Approximate values from a learned model for known or invented materials.

formula  space group  theory  free-carrier plasma frequency [eV]
Sr10Zn2Ni12Sn5Au  P-6m2, hexagonal  ML-DFT-r2SCAN  2.83
Ti2Pd2N2InAl  P2/m, monoclinic  ML-DFT-r2SCAN  3.76
InGeTe  R-3m  ML-DFT-r2SCAN  1.11
Mg2MnAl3S8  R-3m  ML-DFT-r2SCAN  1.12
ErTi2Cr6Ge8  P6/mmm, hexagonal  ML-DFT-r2SCAN  1.67
ScMo2Ta  P4/mmm, tetragonal  ML-DFT-r2SCAN  5.64
Ba3CuSn3  C2/m, monoclinic  ML-DFT-r2SCAN  1.77
Mg6RhAu2  P-3m1  ML-DFT-r2SCAN  6.03
La8Zn2In  C2/m, monoclinic  ML-DFT-r2SCAN  2.30
Nb2Ga6Fe5Au  P4_2/mnm, tetragonal  ML-DFT-r2SCAN  2.29
Rb32N3  P2/m, monoclinic  ML-DFT-r2SCAN  2.06
Y2Ta3Ge4  P4_12_12, tetragonal  ML-DFT-r2SCAN  1.92
FePdAl4Ga2  P4/mmm, tetragonal  ML-DFT-r2SCAN  4.24
Y3Ni6Ge5  Immm, orthorhombic  ML-DFT-r2SCAN  3.10
BeAu2  P6/mmm, hexagonal  ML-DFT-r2SCAN  8.16
Co3Hf  P4/mmm, tetragonal  ML-DFT-r2SCAN  4.27
CuSi8Ni6Rh  I-42d, tetragonal  ML-DFT-r2SCAN  4.26
MgCu6Ag5  Cmmm  ML-DFT-r2SCAN  8.01
Sr9HfTi9NbPd3  C2/m, monoclinic  ML-DFT-r2SCAN  1.55
CaPScSn2  I-4m2, tetragonal  ML-DFT-r2SCAN  3.59
Ta2AgGa2  P-3m1, trigonal  ML-DFT-r2SCAN  4.09
Zr6Ti4Zn3Pt2  P4/mbm  ML-DFT-r2SCAN  1.92
V12ScGe3  Pmmm, orthorhombic  ML-DFT-r2SCAN  2.16
CuAu3Zn4  R-3m, rhombohedral  ML-DFT-r2SCAN  8.80